Estimates from a network trained on simulations (not first-principles results):

When Th migration by the vacancy mechanism in ThRh3C in Pm-3m (path: the easiest) is calculated with ML-r2SCAN on a learned potential's paths, the migration barrier is 2.54 eV.

When strontium vacancy (V_Sr) diffusion in SrFeO2Br in C2/m, No. 12 (ion charge: 2, path: the easiest) is calculated with ML-HSE06 on a learned potential's paths, the migration barrier is 1.28 eV.

We ran ML-r2SCAN on a learned potential's paths on W migration by the interstitial mechanism in W3Si2 in P4/mbm (path: the easiest) and found that its migration barrier is 0.70 eV.

When Cd migration by the interstitial mechanism in K2Cd6CoTe4S4 in P1 (charge: 2, path: the easiest) is calculated with ML-r2SCAN on a learned potential's paths, the migration barrier is 0.37 eV.

When Li migration by the interstitial mechanism in Li14Sn2O9 in P-3 (charge: 1, path: the easiest) is calculated with ML-HSE06 on a learned potential's paths, the migration barrier is 0.68 eV.

When Ca migration by the interstitial mechanism in CaTa2O6 in Pnma (charge: 2, path: the easiest) is calculated with ML-r2SCAN on a learned potential's paths, the migration barrier is 3.87 eV.

We ran ML-r2SCAN on a learned potential's paths on C migration by the vacancy mechanism in TbTaMo2Rh3C3 in Pm-3m (path: the easiest) and found that its migration barrier is 2.65 eV.

When As migration by the vacancy mechanism in In3B9As2P10 in P-4m2 (charge: 3, path: the easiest) is calculated with ML-HSE06 on a learned potential's paths, the migration barrier is 2.88 eV.

When aluminum hopping between interstitial positions in ordered Ga0.875Al0.125P in Pbcm, No. 57 (ion charge: 3, path: the easiest) is calculated with ML-r2SCAN on a learned potential's paths, the migration barrier is 1.08 eV.

We ran ML-r2SCAN on a learned potential's paths on hafnium vacancy (V_Hf) diffusion in YHfAg6 in Pmm2, No. 25 (path: the easiest) and found that its migration barrier is 1.45 eV.

When rhodium hopping between interstitial positions in NaRh2H7 in Cmmm, No. 65 (path: the easiest) is calculated with ML-r2SCAN on a learned potential's paths, the migration barrier is 0.97 eV.

When selenium hopping between interstitial positions in LaSc3Se6 in P21/m, No. 11 (path: the easiest) is calculated with ML-r2SCAN+rVV10 on a learned potential's paths, the migration barrier is 0.40 eV.

We ran ML-HSE06 on a learned potential's paths on germanium hopping between interstitial positions in Li3CeGe8Te8As4 in P-1, No. 2 (ion charge: 3, path: the easiest) and found that its migration barrier is 0.51 eV.

We ran ML-r2SCAN on a learned potential's paths on germanium vacancy (V_Ge) diffusion in Y5Ge6 in Cmmm, No. 65 (path: the easiest) and found that its migration barrier is 0.59 eV.

When O migration by the vacancy mechanism in ScGaO3 in Pnma (charge: -2, path: the easiest) is calculated with ML-HSE06 on a learned potential's paths, the migration barrier is 0.61 eV.

We ran ML-r2SCAN+rVV10 on a learned potential's paths on S migration by the vacancy mechanism in SSb2Te4 in R-3m (charge: 2, path: the easiest) and found that its migration barrier is 1.38 eV.